# Approximate values from a learned model for known or invented materials (not calculations)

With ML-r²SCAN, we obtain for Ta2VN3 in P63/mmc a bulk modulus of 333 GPa.
With ML-r²SCAN, we obtain for NiRuSi4 in P4/mmm, No. 123 a bulk modulus of 184 GPa.
With ML-r²SCAN, we obtain for BeSeO3·H2O in P2_12_12_1, No. 19 a bulk modulus of 33.6 GPa.
With ML-r²SCAN, we obtain for Mg2ZrB2O7 in P21/c a bulk modulus of 154 GPa.
Calculations on Y11GeMo12O48 in P1, No. 1 with ML-r²SCAN+U yield a bulk modulus of 153 GPa.
With ML-r²SCAN, we obtain for SrAl4 in I4/mmm, No. 139 a bulk modulus of 57 GPa.
Calculations on Mg2AsN3 in Imm2, No. 44 with ML-r²SCAN yield a bulk modulus of 137 GPa.
With ML-r²SCAN, we obtain for Co8Cu in I4/mmm a bulk modulus of 206 GPa.